Machine-learning estimates, not calculations

We ran surrogate r2SCAN+rVV10 on HfH2(101) grown on AgCd2GaS4(110) (remark: this method failed a lab check: work of separation) and found that its ideal work of separation (W_sep) is 0.92 J/m2.
We ran surrogate r2SCAN+rVV10 on CsF(100) grown on BaZnF4(010) and found that its ideal work of separation (W_sep) is 0.46 J/m2.